Machine-learning estimates, not calculations

## Pm-3m TiIr3(110) on R-3 Y6WO12(01-12)
surrogate r²SCAN+rVV10 results
remark: this method failed a lab check: work of separation
interface separation energy: 2.14 J/m^2

## Co$_2$FeAl(110)/CuGaSe$_2$(103)
surrogate r²SCAN+rVV10 results
remark: this method failed a lab check: work of separation
interface separation energy: 1.83 J/m^2

## Pm-3m LaPd3(110) on Fm-3m Au(110)
surrogate r²SCAN+rVV10 results
interface separation energy: 3.33 J/m^2

## Ru$_4$Si$_3$(001)/OsAl$_2$(001)
surrogate r²SCAN+rVV10 results
remark: this method failed a lab check: work of separation
interface separation energy: 3.26 J/m^2

## FeSn(0001)/TlInS$_2$(0001)
surrogate r²SCAN+rVV10 results
remark: this method failed a lab check: work of separation
interface separation energy: 0.39 J/m^2

## Ca$_3$SnO(110)/trigonal GeO$_2$(10$\bar{1}$1)
surrogate r²SCAN+rVV10 results
interface separation energy: 2.57 J/m^2

## MnPd(110)/W$_2$C(010)
surrogate r²SCAN+rVV10 results
interface separation energy: 3.88 J/m^2

## Ti$_2$O(10$\bar{1}$0)/CaWO$_4$(101)
surrogate r²SCAN+rVV10 results
remark: this method failed a lab check: work of separation
interface separation energy: 1.68 J/m^2

## SnF$_4$(001)/LiF(100)
surrogate r²SCAN+rVV10 results
interface separation energy: 0.11 J/m^2

## hexagonal CdSe(10$\bar{1}$0)/Ag$_4$SiO$_4$(101)
surrogate r²SCAN+rVV10 results
interface separation energy: 1.04 J/m^2

## body-centered cubic W(100)/RuAl(100)
surrogate r²SCAN+rVV10 results
interface separation energy: 6.15 J/m^2

## film of Ce(111) on anti-anatase-structured Mo$_2$N(001)
surrogate r²SCAN+rVV10 results
remark: this method has passed no lab check, and failed one on pairs that react
work of interfacial separation per unit area: 3.22 J/m^2

## LuS(100)/LaMg$_3$(111)
surrogate r²SCAN+rVV10 results
interface separation energy: 1.28 J/m^2

## CoSi$_2$(111)/Pt$_3$Si(11$\bar{1}$)
surrogate r²SCAN+rVV10 results
interface separation energy: 3.26 J/m^2

## MnGa(001)/YSi(001)
surrogate r²SCAN+rVV10 results
interface separation energy: 2.57 J/m^2

## P6/mmm TiB2(0001) on I-42d ZnCN2(110)
surrogate r²SCAN+rVV10 results
remark: this method failed a lab check: work of separation
interface separation energy: 2.54 J/m^2